{"formula": "P63/mmc Ru(10-10) contact on I41/amd TiO2(101)", "xc": "ML-r²SCAN+rVV10 with HSE06 band edges", "remark": "this method failed a lab check", "n-type Schottky barrier height [eV]": 0.22}
{"formula": "I4/m Nb5Se4(110) on Pnma LaYO3(110), fit 4", "xc": "ML-r²SCAN+rVV10 with HSE06 band edges", "remark": "this method failed a lab check", "n-type Schottky barrier height [eV]": 2.94}
{"formula": "P63/mmc AuSn(10-10) contact on P43212 ZnP2(001)", "xc": "ML-r²SCAN+rVV10 with HSE06 band edges", "remark": "this method failed a lab check", "n-type Schottky barrier height [eV]": 1.04}
{"formula": "P21/m Ta2Se3(10-1) contact on P42/mnm SnO2(100)", "xc": "ML-r²SCAN+rVV10 with HSE06 band edges", "remark": "this method failed a lab check", "n-type Schottky barrier height [eV]": -0.30}
{"formula": "Pnma IrGe(001) contact on Pbam PbZrO3(001)", "xc": "ML-r²SCAN+rVV10 with HSE06 band edges", "remark": "this method failed a lab check", "n-type Schottky barrier height [eV]": 0.98}
{"formula": "I4/mmm WSi2(001) contact on I-42d AgGaSe2(101)", "xc": "ML-r²SCAN+rVV10 with HSE06 band edges", "remark": "this method failed a lab check", "n-type Schottky barrier height [eV]": 0.34}
{"formula": "I41/amd Mo2N(001) contact on P-3m1 Ge2Sb2Te5(0001)", "xc": "ML-r²SCAN+rVV10 with HSE06 band edges", "remark": "this method failed a lab check", "n-type Schottky barrier height [eV]": -0.06}
{"formula": "Cmc21 MoP2(111) contact on Fm-3m NaI(100)", "xc": "ML-r²SCAN+rVV10 with HSE06 band edges", "remark": "this method failed a lab check", "n-type Schottky barrier height [eV]": 2.49}
{"formula": "Fm-3m Pt(100) contact on P21/c Ba3As14(010)", "xc": "ML-r²SCAN+rVV10 with HSE06 band edges", "remark": "this method failed a lab check", "n-type Schottky barrier height [eV]": 1.11}
{"formula": "P4/mbm Nb3Si2(100) on Fm-3m KH(110)", "xc": "ML-r²SCAN+rVV10 with HSE06 band edges", "remark": "this method failed a lab check", "n-type Schottky barrier height [eV]": 0.89}
{"formula": "Cmcm ZrGe2(010) contact on Fm-3m KF(100), lattice match 2", "xc": "ML-r²SCAN+rVV10 with HSE06 band edges", "remark": "this method failed a lab check", "n-type Schottky barrier height [eV]": 1.19}
{"formula": "P6/mmm ThNi2(0001) on Fm-3m HfO2(111)", "xc": "ML-r²SCAN+rVV10 with HSE06 band edges", "remark": "this method failed a lab check", "n-type Schottky barrier height [eV]": 1.64}
{"formula": "P63/mmc Sr(10-10) contact on Pnma Sb2S3(100)", "xc": "ML-r²SCAN+rVV10 with HSE06 band edges", "remark": "this method failed a lab check", "n-type Schottky barrier height [eV]": 0.36}
{"formula": "P63/mmc Ta4AlC3(0001) contact on P63/mmc MnTe(0001)", "xc": "ML-r²SCAN+rVV10 with HSE06 band edges", "remark": "this method failed a lab check", "n-type Schottky barrier height [eV]": 0.94}
{"formula": "Fm-3m YSb(100) contact on I-4 BPO4(100)", "xc": "ML-r²SCAN+rVV10 with HSE06 band edges", "remark": "this method failed a lab check", "n-type Schottky barrier height [eV]": 1.56}
{"formula": "Fm-3m Pt(110) contact on P4/nmm Ba2OTe(001)", "xc": "ML-r²SCAN+rVV10 with HSE06 band edges", "remark": "this method failed a lab check", "n-type Schottky barrier height [eV]": 0.66}
{"formula": "P63/mmc Re(0001) on Cm AlGa3N4(010) [wurtzite (11-20)]", "xc": "ML-r²SCAN+rVV10 with HSE06 band edges", "remark": "this method failed a lab check", "n-type Schottky barrier height [eV]": 1.33}
{"formula": "P6/mmm LaGa2(10-12) contact on I4mm BaSrTi2O6(110) [perovskite (100)]", "xc": "ML-r²SCAN+rVV10 with HSE06 band edges", "remark": "this method failed a lab check", "n-type Schottky barrier height [eV]": 0.05}
{"formula": "P21/m TaSe3(001) contact on F-43m AlSb(110)", "xc": "ML-r²SCAN+rVV10 with HSE06 band edges", "remark": "this method failed a lab check", "n-type Schottky barrier height [eV]": 0.99}
{"formula": "I4/mmm NbPd3(001) on F-43m BeS(110)", "xc": "ML-r²SCAN+rVV10 with HSE06 band edges", "remark": "this method failed a lab check", "n-type Schottky barrier height [eV]": 1.50}
{"formula": "Pnma TiSi(001) contact on I4/mmm Na2HgO2(001)", "xc": "ML-r²SCAN+rVV10 with HSE06 band edges", "remark": "this method failed a lab check", "n-type Schottky barrier height [eV]": 0.82}
{"formula": "P-3m1 Sb2Te(0001) on Fm-3m MnS(100)", "xc": "ML-r²SCAN+rVV10 with HSE06 band edges", "remark": "this method failed a lab check", "n-type Schottky barrier height [eV]": 1.98}
{"formula": "Fm-3m Pt(100) contact on I-42d CaGeN2(001)", "xc": "ML-r²SCAN+rVV10 with HSE06 band edges", "remark": "this method failed a lab check", "n-type Schottky barrier height [eV]": 2.69}
{"formula": "Pbam Ru5Si3(110) contact on Pnma YScO3(100)", "xc": "ML-r²SCAN+rVV10 with HSE06 band edges", "remark": "this method failed a lab check", "n-type Schottky barrier height [eV]": 2.69}